Approximate values from a learned model for possibly hypothetical materials (not calculations).

[ML-DFT (r2SCAN)] ScAg₂Zn in Fm3̄m: predicted band gap E_g = 0.0 eV
[ML-r2SCAN with HSE06 band edges] Ra2LuTaO6 in Fm-3m, Ga on Lu's site, in the growth that favours it most (remark: further charges may be stable): formation energy with the Fermi level at midgap = 0.4 eV
[ML-DFT (r2SCAN)] K₃OAt in Pm3̄m, (221) slab: ionization potential (IP) = 2.3 eV
[ML-hybrid DFT (HSE06)] GeSe in Pnma, substitutional Cr impurity at the Ge site (CrGe) (remark: further charges may be stable): (0/−) thermodynamic transition level above the valence band edge = 1.0 eV
[ML-DFT (r2SCAN)] Gd9Lu2Al15O39 in C2/c: valence-band hole effective mass = 6 m_0
[ML-r2SCAN+rVV10] melt-quenched amorphous Si₂₆S₃₇Te₃₇ (remark: a learned potential made the glass): modulus of elasticity in tension = 13 GPa
[ML-r2SCAN+D3] melt-quenched amorphous As₂₀Si₁₇Se₄₀Te₂₃ (remark: a learned potential made the glass): formation energy per atom = -0.1 eV/atom
[ML-DFT (r2SCAN)] Gd₂Na in Cmcm: plasma frequency = 1.9 eV
[ML-r2SCAN+rVV10 with HSE06 band edges] Pt₃Sn(111) on top of Bi₂O₃(010): n-type SBH = 1.6 eV
[ML-DFT (r2SCAN)] OsNi₂Pt in Cmcm, (110) slab: surface energy per unit area = 2.3 J m⁻²
[ML-DFT (r2SCAN)] CsAg₃In₂ in P6/mmm: predicted band gap E_g = 0.0 eV
[ML-DFT (r2SCAN)] Ti₃Fe₆Cu₃Ge₂Ir₁₂ in P3, (123̄0) slab: H adsorption energy (r2SCAN) = -0.9 eV